Machine-learning estimates, not calculations

ML-predicted r²SCAN+rVV10 gives V$_{2}$AlC(0001) (P6$_{3}$/mmc) deposited on Ni$_{3}$P(110) (I$\bar{4}$) a work of separation (WoS) of 4.4 J/m².
ML-predicted r²SCAN+rVV10 predicts that Ca$_{2}$Ge(001) (Pnma) deposited on CaWO$_{4}$(001) (I4$_{1}$/a) has a work of separation (WoS) of 0.94 J/m².
ML-predicted r²SCAN+rVV10 gives DyH$_{2}$(111) (Fm$\bar{3}$m) deposited on K$_{3}$P(0001) (P6$_{3}$/mmc) (remark: this method failed a lab check: work of separation) a work of separation (WoS) of 0.39 J/m².
ML-predicted r²SCAN+rVV10 gives MgAu(111) (Pm$\bar{3}$m) deposited on WB$_{2}$(0001) (P6$_{3}$/mmc) a work of separation (WoS) of 3.11 J/m².
ML-predicted r²SCAN+rVV10 gives LuMg(100) (Pm$\bar{3}$m) deposited on ZnTe(110) (F$\bar{4}$3m) (remark: this method failed a lab check: work of separation) a work of separation (WoS) of 2.05 J/m².
ML-predicted r²SCAN+rVV10 predicts that CdTe(100) (F$\bar{4}$3m) deposited on SrZrO$_{3}$(100) (Pm$\bar{3}$m) has a work of separation (WoS) of 0.69 J/m².
ML-predicted r²SCAN+rVV10 gives YGe$_{3}$(001) (Cmcm) deposited on ThNi$_{2}$(10$\bar{1}$1) (P6/mmm) a work of separation (WoS) of 2.78 J/m².
ML-predicted r²SCAN+rVV10 gives P-6m2 ZrTe(10-11) on I4/mmm HfH2(112) a work of separation (WoS) of 2.38 J/m².